# ML estimates for possibly hypothetical materials (not simulated directly)

We ran ML-r2SCAN on Cr5B2 (C2/c, monoclinic) and found that its estimated E_gap is 0.00 eV.
We ran ML-r2SCAN on Y6Ag5Sn (Immm) and found that its estimated E_gap is 0.00 eV.
We ran ML-r2SCAN+rVV10 on Ag3HTe4 (Pmn21, orthorhombic) and found that its estimated E_gap is 0.00 eV.
We ran ML-r2SCAN+rVV10 on RbCs2Bi9In3Sn8 (P-6m2, hexagonal) and found that its estimated E_gap is 0.00 eV.
When Np2O3 (P-3m1) is calculated with ML-r2SCAN+U, the estimated E_gap is 1.47 eV.
We ran ML-r2SCAN on Ca2Rh5Zn12 (R-3m, rhombohedral) and found that its estimated E_gap is 0.00 eV.
When YIn2Pd4Si (R-3m, rhombohedral) is calculated with ML-r2SCAN, the estimated E_gap is 0.00 eV.
We ran ML-r2SCAN on PtGa8O8 (Fm-3m, cubic) and found that its estimated E_gap is 2.10 eV.
We ran ML-r2SCAN on Fe9C (P63mc, hexagonal) and found that its estimated E_gap is 0.00 eV.
We ran ML-r2SCAN on Pd6Sn2P (P-62m) and found that its estimated E_gap is 0.00 eV.
When Sn2O3 (Im-3m, cubic) is calculated with ML-r2SCAN, the estimated E_gap is 1.92 eV.
When ordered Hf0.5Zr0.5Au (P4mm, tetragonal) is calculated with ML-r2SCAN, the estimated E_gap is 0.00 eV.
We ran ML-r2SCAN+rVV10 on Be2ZrO4 (I-42d, tetragonal) and found that its estimated E_gap is 4.37 eV.
When Ra6Mg4I5Br5F10 (C2/m) is calculated with ML-r2SCAN, the estimated E_gap is 4.51 eV.
When ordered Rb0.5K0.5CoBr4 (P1, triclinic) is calculated with ML-r2SCAN+U+rVV10, the estimated E_gap is 1.20 eV.
When RbZnCl3 (C2/m, monoclinic) is calculated with ML-r2SCAN+rVV10, the estimated E_gap is 5.00 eV.